Estimates for ideal, clean interfaces

* Ni3B(010) grown on LaPd3(111): estimated r2SCAN+rVV10 work of separation 3.43 J/m²
* Pm(0001) grown on Nb3Sn(111): estimated r2SCAN+rVV10 work of separation 2.85 J/m²
* NbRh3(100) grown on AlGaAs2(100) [zincblende (110)]: estimated r2SCAN+rVV10 (remark: this method failed a lab check: work of separation) work of separation 3.2 J/m²
* TlInTe2(110) grown on Li2S(111): estimated r2SCAN+rVV10 work of separation 0.28 J/m²